an ML model of a dielectric-dependent hybrid+SOC gives KTaO3/LaAl0.25Sc0.75O3 on LaGa0.5Y0.5O3(001) (remark: this method failed a lab check) a ΔE_v (KTaO3 relative to LaAl0.25Sc0.75O3) of -0.02 eV.
an ML model of a dielectric-dependent hybrid+SOC predicts that β-Ga2O3/β-Al1.25Ga0.75O3 on β-Al0.25In0.25Ga1.5O3(001) (remark: this method failed a lab check) has a ΔE_v (β-Ga2O3 relative to β-Al1.25Ga0.75O3) of 0.20 eV.
an ML model of a dielectric-dependent hybrid+SOC predicts that the AgNbO3–Ca0.5Ba0.5SnO3 heterointerface, (001) orientation, at the in-plane lattice constant of LaScO3 (remark: this method failed a lab check) has a ΔE_v (AgNbO3 relative to Ba0.5Ca0.5SnO3) of 1.37 eV.
an ML model of a dielectric-dependent hybrid+SOC gives the K0.5Na0.5Nb0.5Sb0.5O3–BiSc0.75Al0.25O3 heterointerface, (001) orientation, at the in-plane lattice constant of BiAl0.25Sc0.75O3 (remark: this method failed a lab check) a ΔE_v (K0.5Na0.5Nb0.5Sb0.5O3 relative to BiAl0.25Sc0.75O3) of -1.29 eV.
an ML model of a dielectric-dependent hybrid+SOC predicts that the LaInO3–KSb0.75Ta0.25O3 heterointerface, (001) orientation, at the in-plane lattice constant of BaSnO3 (remark: this method failed a lab check) has a ΔE_v (LaInO3 relative to KTa0.25Sb0.75O3) of 0.30 eV.
an ML model of a dielectric-dependent hybrid+SOC gives the LaScO3–Y0.5Bi0.5Al0.25Lu0.75O3 heterointerface, (001) orientation, at the in-plane lattice constant of SrTiO3 (remark: this method failed a lab check) a ΔE_v (LaScO3 relative to Y0.5Bi0.5Al0.25Lu0.75O3) of -1.14 eV.
an ML model of a dielectric-dependent hybrid+SOC predicts that the KTaO3–Ca0.5Sr0.5HfO3 heterointerface, (001) orientation, at the in-plane lattice constant of LaScO3 (remark: this method failed a lab check) has a ΔE_v (KTaO3 relative to Sr0.5Ca0.5HfO3) of 0.41 eV.
an ML model of a dielectric-dependent hybrid+SOC gives the β-Ga1.25Al0.75O3–β-Ga1.75In0.25O3 heterointerface, (001) orientation, at the in-plane lattice constant of β-Al0.5Ga1.5O3 (remark: this method failed a lab check) a ΔE_v (β-Al0.75Ga1.25O3 relative to β-In0.25Ga1.75O3) of -0.10 eV.
an ML model of a dielectric-dependent hybrid+SOC predicts that the β-In0.25Al0.75GaO3–β-Ga1.5Al0.5O3 heterointerface, (001) orientation, at the in-plane lattice constant of β-Al1.25In0.25Ga0.5O3 (remark: this method failed a lab check) has a ΔE_v (β-Al0.75In0.25GaO3 relative to β-Al0.5Ga1.5O3) of -0.03 eV.
an ML model of a dielectric-dependent hybrid+SOC gives the KTaO3–AgTaO3 heterointerface, (001) orientation, at the in-plane lattice constant of PbSnO3 (remark: this method failed a lab check) a ΔE_v (KTaO3 relative to AgTaO3) of -0.50 eV.
an ML model of a dielectric-dependent hybrid+SOC gives the PbTi0.25Zr0.75O3–NaSbO3 heterointerface, (001) orientation, at the in-plane lattice constant of PrScO3 (remark: this method failed a lab check) a ΔE_v (PbZr0.75Ti0.25O3 relative to NaSbO3) of 1.43 eV.
an ML model of a dielectric-dependent hybrid+SOC gives the KNbO3–YInO3 heterointerface, (001) orientation, at the in-plane lattice constant of CaSn0.75Ti0.25O3 (remark: this method failed a lab check) a ΔE_v (KNbO3 relative to YInO3) of -0.15 eV.
an ML model of a dielectric-dependent hybrid+SOC gives the β-In0.5Al1.5O3–β-Ga0.5Al1.5O3 heterointerface, (001) orientation, at the in-plane lattice constant of β-Al0.75In0.5Ga0.75O3 (remark: this method failed a lab check) a ΔE_v (β-Al1.5In0.5O3 relative to β-Al1.5Ga0.5O3) of -0.01 eV.
an ML model of a dielectric-dependent hybrid+SOC predicts that the Ca0.5Pb0.5Zr0.75Hf0.25O3–Ba0.5Sr0.5Hf0.25Ti0.75O3 heterointerface, (001) orientation, at the in-plane lattice constant of KTa0.5Nb0.5O3 (remark: this method failed a lab check) has a ΔE_v (Ca0.5Pb0.5Zr0.75Hf0.25O3 relative to Ba0.5Sr0.5Hf0.25Ti0.75O3) of 0.95 eV.
an ML model of a dielectric-dependent hybrid+SOC predicts that the LaSc0.75Ga0.25O3–Y0.5Bi0.5Sc0.25Lu0.75O3 heterointerface, (001) orientation, at the in-plane lattice constant of SrTiO3 (remark: this method failed a lab check) has a ΔE_v (LaGa0.25Sc0.75O3 relative to Y0.5Bi0.5Sc0.25Lu0.75O3) of -1.17 eV.
an ML model of a dielectric-dependent hybrid+SOC predicts that the β-Al0.5In0.25Ga1.25O3–β-In0.25Al0.75GaO3 heterointerface, (−201) orientation, at the in-plane lattice constant of β-Al1.25Ga0.75O3 (remark: this method failed a lab check) has a ΔE_v (β-Al0.5In0.25Ga1.25O3 relative to β-Al0.75In0.25GaO3) of 0.11 eV.